In place of calculations or measurements, all entries below give a machine-learned model's estimate of what the named method would yield. Some random noise has been added.

Result for the defect in diamond cubic silicon made by adding the nickel interstitial to a cluster of three Sn substituted next to a vacancy, ML-hybrid DFT (HSE06) level, neutral-interstitial binding energy: about 1.7 eV.
ML-DFT (r2SCAN) | W(110) in contact with TaN-ended tungsten carbide-type TaN(101̄1) across an interface containing 11.1 atoms of oxygen per square nanometre (remark: not checked against measurements) | work of separation (relaxed separated slabs minus the joined interface, per unit area, with the impurity on its preferred side) | 1.8 J/m^2
The table lists the ML-DFT (r2SCAN) dopant segregation energy (positive if the dopant prefers the semiconductor interior to every interface site) for an interstitial molybdenum atom at the interface between Ta₂AlC and Si(111) (remark: an idealized interface) as about -1.9 eV.
The ML-hybrid DFT (HSE06) prediction for the binding energy (positive if they attract) (between neutral defects) of the vacancy-Sr pair (V_Mo–Sr_Mo) in molybdenite (molybdenum disulfide) (P6_3/mmc, #194) is about 1.25 eV.
If ML-DFT (r2SCAN) is used for Cu(111) bonded to Pd₂Si(0001) with an amount of titanium equivalent to 0.71 ML in between (remark: not checked against measurements), the resulting relaxed work of separation is 3.42 J/m^2.
